Machine-learning estimates, not calculations

crystal, functional, remark, result
Cmcm ZrGe2(001) on F-43m BeSe(110), ML-predicted r2SCAN+rVV10, this method failed a lab check: work of separation, work of separation (WoS) 0.54 J/m²
R32 Ni3Se2(10-11) on Pnma ThS2(001), ML-predicted r2SCAN+rVV10, this method failed a lab check: work of separation, work of separation (WoS) 0.82 J/m²
Cu2GeTe3(121) (Imm2)/YSi2(10-11) (P6/mmm) interface, ML-predicted r2SCAN+rVV10, -, work of separation (WoS) 0.95 J/m²
Pmmn TaNi3(010) on Pm-3m TmIn3(110), ML-predicted r2SCAN+rVV10, -, work of separation (WoS) 3.57 J/m²
Pm-3m AuZn(110) on Fm-3m Ag(110), ML-predicted r2SCAN+rVV10, -, work of separation (WoS) 2.08 J/m²
Ag2BaSnSe4(001) (I222)/BiOF(001) (P4/nmm) interface, ML-predicted r2SCAN+rVV10, -, work of separation (WoS) 0.42 J/m²
Hf(0001) (P63/mmc)/HfN(100) (Fm-3m) interface, ML-predicted r2SCAN+rVV10, -, work of separation (WoS) 2.94 J/m²
HfRu(111) (Pm-3m)/Ta2AlC(0001) (P63/mmc) interface, ML-predicted r2SCAN+rVV10, -, work of separation (WoS) 5.09 J/m²
Sn(110) (I41/amd)/TaMoN(001) (P4/nmm) interface, ML-predicted r2SCAN+rVV10, -, work of separation (WoS) 1.36 J/m²
Hf(0001) (P63/mmc)/PdGa(110) (P213) interface, ML-predicted r2SCAN+rVV10, -, work of separation (WoS) 3.6 J/m²
SrCN2(01-12) (R-3m)/K2O(110) (Fm-3m) interface, ML-predicted r2SCAN+rVV10, -, work of separation (WoS) 0.65 J/m²
TiW(110) (Fd-3m) [bcc (110)]/Si(110) (Fd-3m) interface, ML-predicted r2SCAN+rVV10, this method failed a lab check: work of separation, work of separation (WoS) 3.75 J/m²
SrCuAs(10-10) (P63/mmc)/ZnCr2O4(100) (Fd-3m) interface, ML-predicted r2SCAN+rVV10, -, work of separation (WoS) 2.16 J/m²
La(111) (Fm-3m)/Cu6Sn5(100) (C2/c) interface, ML-predicted r2SCAN+rVV10, -, work of separation (WoS) 2.3 J/m²
NiAl(110) on MoO2(010) (tugarinovite structure), ML-predicted r2SCAN+rVV10, "this method has passed no lab check, and failed one on pairs that react", interfacial cleavage energy 1.2 J/m²
WC(10-10) (P-6m2)/NbB(010) (Cmcm) interface, ML-predicted r2SCAN+rVV10, -, work of separation (WoS) 5.37 J/m²